Estimates from a network trained on simulations for real and hypothetical materials (not simulated directly).

When HfPd3 on AlGaN2(0001) is calculated with ML-r²SCAN with HSE06 band edges (remark: this method failed a lab check), the n-type Schottky barrier is 1.89 eV. We ran ML-r²SCAN+rVV10 on the (100) surface of strontium gallium nitride Sr3GaN3 in P2_1/c, #14 and found that its VBM depth below vacuum is 2.04 eV. When ScTaN2 in R3m is calculated with ML-r2SCAN, the resistivity ρ at 300 K is 31.7 micro-ohm cm. We ran ML-r²SCAN+rVV10 on melt-quenched amorphous SiB:H (79 at.% Si, 5 at.% B and 16 at.% H, 2.284 g/cc) (remark: a learned potential made the glass) and found that its tensile modulus is 105 GPa. We ran ML-r²SCAN with HSE06 band edges on Rh2P on AlGaN2(000-1) (remark: this method failed a lab check) and found that its n-type Schottky barrier is 2.27 eV. When amorphous Si59Al37Ti4 oxide is calculated with ML-HSE06 (remark: a learned potential made the glass), the estimated band gap including tail states is 4.80 eV. We ran ML-r2SCAN on the (110) surface of Sc4MnNi intermetallic in F-43m, #216 and found that its WF is 3.31 eV. When a neutral missing O atom in LaGa5B6O18 in P-3, #147 (O-rich) is calculated with ML-r2SCAN, the formation energy E_f is 5.83 eV. When the barium beryllium selenide BaBeSe2 in Pna2_1, #33 (at T = 300 K) is calculated with ML-r2SCAN, the isotope-pure lattice thermal conductivity (LTC) is 1.43 W m⁻¹ K⁻¹. We ran ML-r2SCAN on the (001) surface of Fe3NiPd2Pt6 intermetallic in I4/mmm, #139 and found that its γ_surf is 1.82 J m⁻². We ran ML-r²SCAN+rVV10 on melt-quenched amorphous AsSe (atomic ratio As:Se = 21:79) (remark: a learned potential made the glass) and found that its per-atom formation energy is 0.03 eV per atom. When Tb2Os2Al intermetallic in Immm, #71 is calculated with ML-r2SCAN, the formation energy is -0.43 eV per atom. When the zinc cobalt germanide Zn10Co20Ge7 in R-3, #148 is calculated with ML-r2SCAN, the modulus of rigidity is 76 GPa. When Ti4MnRh intermetallic in P4/mmm, #123 is calculated with ML-r2SCAN, the estimated band gap is 0.00 eV. We ran ML-r2SCAN on SnSi2P4 in I-42m, #121 and found that its me* is 0.36 m_0. We ran ML-r²SCAN+rVV10 on the (210) surface of Zn2Cd2TeSe3 in C2, #5 and found that its γ_surf is 0.50 J m⁻². We ran an ML model of the study of adsorption in HSE06+D4 (starting from r²SCAN's structures) on the (10-11) surface of Pd2Sb3Be in P-3m1, #164 and found that its energy of adsorption of hydrogen from D4-corrected HSE06 is -0.02 eV. We ran ML-r²SCAN+rVV10 with HSE06 band edges on Pm-3n Mo3Si(110) on F-43m ZnS(110) (remark: this method failed a lab check) and found that its n-type Schottky barrier is 1.30 eV. We ran ML-r2SCAN on Cl-doped W at 850 K and found that its grain boundary segregation free energy is -2.77 eV. When melt-quenched amorphous Al–B–O–N (21.3 at.% Al, 20.5 at.% B, 48.8 at.% O and 9.3 at.% N) is calculated with ML-r²SCAN with HSE06's shift (remark: a learned potential made the glass; this method failed a lab check), the estimated Tauc gap is 5.75 eV. When a-SiO2 covered by crystalline W3Hf is calculated with ML-r2SCAN (remark: a learned potential made the glass), the rigid work of separation is 2.67 J m⁻². We ran ML-r²SCAN+rVV10 on Pd4SF6 in Cmc21 and found that its hole effective mass mh* is 2.59 m_0. We ran ML-r2SCAN on SrCaPt2Sn4 intermetallic in Amm2, #38 and found that its unscreened plasma frequency is 4.37 eV. When the gadolinium manganese bromide Gd4Mn2Br3 in Pnma, #62 is calculated with ML-r2SCAN, the formation energy is -0.96 eV per atom.